Surrogate-model predictions

Compound	Space group	Case	Theory	Result
InGaZnO4	P2/m	Be on Ga's site next to Na on Ga's site, an ordered alloy	surrogate HSE06	association energy for E_F at the VBM (energy cost of separating the pair) 1.1 eV
4H-SiC	-	Mg(C)–F(i)	ML-estimated HSE06	association energy for (Mg(C)-F(i))′′ formed from Mg(C)′ + F(i)′ (energy cost of separating the pair) 0.79 eV